Learned estimates of DFT results (not first-principles results).

Crystal & Space group & Case & Functional & Remark & Ionization potential (IP) [eV] \\
\hline
Ga$_{2}$Ge$_{5}$N$_{14}$Si$_{4}$ & No. 2 & (01$\bar{2}$) surface plane, from the bulk band edges & ML-r²SCAN & - & 6.43 \\
GaLa$_{3}$NiS$_{7}$ & No. 173 & (10$\bar{1}$0) surface plane, from the bulk band edges & ML-r²SCAN & - & 5.60 \\
GeRu & No. 198 & (110) surface plane, from the bulk band edges & ML-r²SCAN & - & 4.97 \\
Sc2ZrO5 & Cmc21 & (010) surface, from the bulk band edges & ML-r²SCAN & - & 7.67 \\
Hf$_{2}$Li$_{7}$N$_{6}$Sc & No. 162 & (10$\bar{1}$0) surface plane, from the bulk band edges & ML-HSE & - & 3.23 \\
InMoO$_{18}$Pb$_{3}$Sc$_{5}$ & No. 35 & (010) surface plane, from the bulk band edges & ML-r²SCAN & - & 7.34 \\
IrKLa$_{2}$O$_{6}$ & No. 14 & (010) surface plane, from the bulk band edges & ML-HSE & - & 4.77 \\
phosphorus pentoxide (P$_{2}$O$_{5}$) & No. 62 & (102) surface plane, from the bulk band edges & ML-HSE & - & 11.38 \\
F$_{6}$InNaTl$_{2}$ & No. 225 & (100) surface plane, from the bulk band edges & ML-HSE & - & 7.54 \\
Ba2CaO3 & P-3m1 & (10-11) surface, from the bulk band edges & ML-HSE & - & 3.75 \\
HP$_{2}$ & No. 14 & (10$\bar{2}$) surface plane, from the bulk band edges & ML-HSE & - & 5.42 \\
Ca$_{2}$CrNbO$_{6}$ & No. 14 & (010) surface plane, from the bulk band edges & ML-HSE & - & 6.77 \\
VO & P63/mmc & (10-10) surface, from the bulk band edges & ML-r²SCAN & - & 3.26 \\
H$_{3}$InKS$_{3}$ & No. 148 & (0001) surface plane, from the bulk band edges & ML-r2SCAN+rVV10 & - & 5.04 \\
Ga$_{6}$Ge$_{5}$ & No. 62 & (001) surface plane, from the bulk band edges & ML-r²SCAN & - & 4.60 \\
AgCr$_{2}$S$_{4}$Ta & No. 111 & (100) surface plane, from the bulk band edges & ML-HSE & - & 5.16 \\
FInMoO$_{4}$ & No. 14 & (010) surface plane, from the bulk band edges & ML-r²SCAN & - & 9.07 \\
Cr$_{2}$O$_{4}$Sn & No. 12 & (11$\bar{1}$) surface plane, from the bulk band edges & ML-r²SCAN & - & 4.67 \\
AlAs$_{2}$RbS$_{5}$ & No. 1 & (1$\bar{1}$0) surface plane, from the bulk band edges & ML-HSE & - & 5.92 \\
MnO$_{3}$Zn & No. 148 & (0001) surface plane, from the bulk band edges & ML-r2SCAN+U & - & 6.46 \\
LiBe$_{3}$AlC$_{2}$H$_{2}$ & No. 186 & (0001) surface plane, from the bulk band edges & ML-HSE & - & 3.16 \\
C$_{2}$H$_{7}$DyO$_{8}$S & No. 2 & (010) surface plane, from the bulk band edges & ML-r2SCAN+rVV10 & 4f levels left out & 7.23 \\
As$_{3}$GeLi$_{3}$Te$_{7}$ & No. 146 & (11$\bar{2}$0) surface plane, from the bulk band edges & ML-HSE & - & 5.24 \\
N$_{2}$O$_{2}$S$_{2}$Se & No. 15 & (110) surface plane, from the bulk band edges & ML-r2SCAN+rVV10 & - & 6.32 \\